{"formula": "KCu₆ intermetallic", "sg": "R3̄m, #166", "xc": "ML-r2SCAN", "L* value": 81}